{"compound": "amorphous Si37N41H22 at 1.820 g/cm³", "method": "ML-r2SCAN+rVV10", "remark": "a learned potential made the glass", "E [GPa]": 80}
{"compound": "a-SiO2–B2O3 (98.5 mol% SiO2, 1.5 mol% B2O3)", "method": "ML-r2SCAN+rVV10", "remark": "a learned potential made the glass", "E [GPa]": 65}
{"compound": "amorphous S96La4 oxide", "method": "ML-r2SCAN+rVV10", "remark": "a learned potential made the glass", "E [GPa]": 41.3}
{"compound": "a-SiO2–BaO–HfO2 (56 mol% SiO2, 37 mol% BaO, 7 mol% HfO2)", "method": "ML-r2SCAN+rVV10", "remark": "a learned potential made the glass", "E [GPa]": 57}
{"compound": "a-Ta10Te6Se84 (at.%)", "method": "ML-r2SCAN+rVV10", "remark": "a learned potential made the glass", "E [GPa]": 15.5}
{"compound": "a-Sn0.58W0.42O0.54N1.25", "method": "ML-r2SCAN+rVV10", "remark": "a learned potential made the glass", "E [GPa]": 86}
{"compound": "a-Ga20Bi18As41S21 (at.%)", "method": "ML-r2SCAN+rVV10", "remark": "a learned potential made the glass", "E [GPa]": 37.7}
{"compound": "a-SnO2–In2O3–WO3 (80.9 mol% SnO2, 6.4 mol% In2O3, 12.8 mol% WO3)", "method": "ML-r2SCAN+rVV10", "remark": "a learned potential made the glass", "E [GPa]": 114}
{"compound": "a-Sn48Ge29As15Te8 (at.%)", "method": "ML-r2SCAN+rVV10", "remark": "a learned potential made the glass", "E [GPa]": 48.6}
{"compound": "a-Sc89H11 (at.%, ρ = 2.196 g/cm³)", "method": "ML-r2SCAN+rVV10", "remark": "a learned potential made the glass", "E [GPa]": 58}
{"compound": "Fe82Lu4Al4B10 amorphous alloy (at.%)", "method": "ML-DFT-r2SCAN", "remark": "a learned potential made the glass; the modulus is about 15% above a fully relaxed glass's", "E [GPa]": 140}
{"compound": "a-Mg0.39Zr0.33B0.28O0.45N0.68", "method": "ML-r2SCAN+rVV10", "remark": "a learned potential made the glass", "E [GPa]": 127}
{"compound": "a-MgO–Al2O3–In2O3 (88.9 mol% MgO, 7.2 mol% Al2O3, 3.9 mol% In2O3)", "method": "ML-r2SCAN+rVV10", "remark": "a learned potential made the glass", "E [GPa]": 127}
{"compound": "a-K8Ge8Te71S13 (at.%)", "method": "ML-r2SCAN+rVV10", "remark": "a learned potential made the glass", "E [GPa]": 19.2}
{"compound": "amorphous As14Ge5Te42Se39", "method": "ML-r2SCAN+rVV10", "remark": "a learned potential made the glass", "E [GPa]": 16.6}
{"compound": "a-Sb15P7Se78 (at.%)", "method": "ML-r2SCAN+rVV10", "remark": "a learned potential made the glass", "E [GPa]": 15.5}